Approximate values from a learned model for materials that may not exist (not simulated directly)

Calculations on SrBeZnB6O12 (space group Cc) with ML-r2SCAN yield a binding energy of the electron polaron of 188 meV.

Calculations on monoclinic BaTi5O11 (barium pentatitanate) (space group P2_1/c, no. 14) with ML-r2SCAN yield a binding energy of the electron polaron of 337 meV.

Calculations on InNS2 (space group R-3m) with ML-r2SCAN yield a binding energy of the electron polaron of 36 meV.

With ML-r2SCAN, we obtain for hexagonal LaSF (lanthanum fluorosulfide) (space group P-6m2, no. 187) a binding energy of the electron polaron of 71 meV.

Calculations on HoN (space group Fm-3m) with ML-r2SCAN yield a binding energy of the electron polaron of 38 meV.

Calculations on rhombohedral Y2(PtN2)3 (space group R-3c, no. 167) with ML-r2SCAN yield a binding energy of the electron polaron of 37 meV.

Calculations on monoclinic Rb2Se5 (space group C2/m, no. 12) with ML-r2SCAN+rVV10 and r2SCAN yield a binding energy of the electron polaron of 21 meV.

With ML-r2SCAN, we obtain for Na5NCl2 (space group R-3m) a binding energy of the electron polaron of 82 meV.